Estimates for ideal, clean interfaces

When cubic MgAu(110)/cubic Ni(111) is calculated with ML-estimated r²SCAN+rVV10, the W_sep is 2.93 J m⁻².
We ran ML-estimated r²SCAN+rVV10 on rhombohedral RbNdS2(10-14)/cubic CsAu(110) and found that its W_sep is 0.43 J m⁻².
We ran ML-estimated r²SCAN+rVV10 on cubic K(111)/cubic VIr3(100) and found that its W_sep is 1.46 J m⁻².
When P-62m Pt2Ge(10-11) on I4/mmm Bi2O2Te(101) is calculated with ML-estimated r²SCAN+rVV10 (remark: this method failed a lab check: work of separation), the W_sep is 1.21 J m⁻².
We ran ML-estimated r²SCAN+rVV10 on trigonal CaMg2N2(10-11)/monoclinic InTaO4(010) and found that its W_sep is 1.46 J m⁻².
We ran ML-estimated r²SCAN+rVV10 on Fm-3m TbAs(100) on F-43m GaSb(100) (remark: this method failed a lab check: work of separation) and found that its W_sep is 1.08 J m⁻².
When tetragonal MgAs4(100)/tetragonal BiOCl(001) is calculated with ML-estimated r²SCAN+rVV10, the W_sep is 0.25 J m⁻².
We ran ML-estimated r²SCAN+rVV10 on cubic VIr3(100)/hexagonal LaSeF(10-14) (remark: this method failed a lab check: work of separation) and found that its W_sep is 2.13 J m⁻².
When trigonal Ta2N(10-10)/cubic Pt(110) is calculated with ML-estimated r²SCAN+rVV10, the W_sep is 4.92 J m⁻².
When hexagonal MgTe(11-20)/monoclinic ZnAs2(100) is calculated with ML-estimated r²SCAN+rVV10, the W_sep is 0.8 J m⁻².
We ran ML-estimated r²SCAN+rVV10 on P21/m NbSe3(10-1) on R-3m PtCoO2(01-12) and found that its W_sep is 0.63 J m⁻².
We ran ML-estimated r²SCAN+rVV10 on hexagonal AlTi4N3(0001)/hexagonal LiPd(10-10) and found that its W_sep is 4.07 J m⁻².
When Fm-3m ThGe(100) on P63/mmc AuSn(0001) is calculated with ML-estimated r²SCAN+rVV10, the W_sep is 2.17 J m⁻².
When hexagonal WB2(0001)/rhombohedral Sr2NI(0001) is calculated with ML-estimated r²SCAN+rVV10 (remark: this method failed a lab check: work of separation), the W_sep is 0.64 J m⁻².
When Ni(111) on valentinite-type Sb2O3(100) is calculated with ML-estimated r²SCAN+rVV10 (remark: this method failed a lab check: a work of adhesion's change between two substrates), the W_sep is 0.76 J m⁻².
When Al(001) on CaSnO3(001) (orthorhombic perovskite structure) is calculated with ML-estimated r²SCAN+rVV10 (remark: this method failed a lab check: a work of adhesion's change between two substrates), the W_sep is 2.5 J m⁻².
When orthorhombic Ga(111)/hexagonal Nb2GaC(0001) is calculated with ML-estimated r²SCAN+rVV10, the W_sep is 3.78 J m⁻².
When P63/mmc V2GaC(0001) on P63/mmc CuS(0001) is calculated with ML-estimated r²SCAN+rVV10, the W_sep is 4.85 J m⁻².
When CuPd(110) on rutile-type SnO2(110) is calculated with ML-estimated r²SCAN+rVV10 (remark: this method failed a lab check: a work of adhesion's change between two substrates), the W_sep is 1.64 J m⁻².
We ran ML-estimated r²SCAN+rVV10 on P-4m2 InGaP2(100) [zincblende (110)] on P-3m1 CaZn2P2(10-11) and found that its W_sep is 0.55 J m⁻².
We ran ML-estimated r²SCAN+rVV10 on cubic NdPt2(111)/hexagonal Ti3SiC2(0001) and found that its W_sep is 4.2 J m⁻².
When rhombohedral Ni3Se2(10-11)/rhombohedral PdCoO2(0001) is calculated with ML-estimated r²SCAN+rVV10, the W_sep is 2.99 J m⁻².
We ran ML-estimated r²SCAN+rVV10 on monoclinic LaNbO4(010)/orthorhombic ZrO2(210) and found that its W_sep is 1.86 J m⁻².
When cubic Ag(100)/orthorhombic ZrPtGe(101) is calculated with ML-estimated r²SCAN+rVV10, the W_sep is 2.21 J m⁻².